Rough figures, taken from calculations and perturbed at random

We ran approximate HSE06 on Ca on Hf's site next to W on Hf's site in monoclinic HfO2 (space group P21/c) (remark: the host may rearrange around Ca_Hf–W_Hf(+2); the host may rearrange around Ca_Hf(0)) and found that its binding energy Eb (Ca_Hf (q = 0) + W_Hf (q = +2) -> (Ca_Hf-W_Hf) (q = +2), positive means attraction) is -0.08 eV.